Estimates, from a fitted model

Columns: ML-estimated enthalpy of formation ΔH_f [eV/atom]; ML-estimated highest optical phonon frequency [meV]
S0.2PbO0.8 (Cmcm, #63): -1.02 57
Hf2Co: -0.35 25
OsBe: -0.21 60
LaTe2SClO8: -1.92 130
LaCsO2: -2.86 49
Sc13Eu: -0.11 29
Zn3Sn: 0.00 20
Sr2SiH2O5: -2.73 320